| Formula | Space group | Method | Remark | top zone-centre optical mode [cm-1] |
|---|---|---|---|---|
| hexagonal VTaAg6B8 | P63/mmc | ML-DFT (r2SCAN) | without LO-TO splitting | 918 |
| cubic Zn4As2S | Fd-3m | ML-HSEsol | without LO-TO splitting | 308 |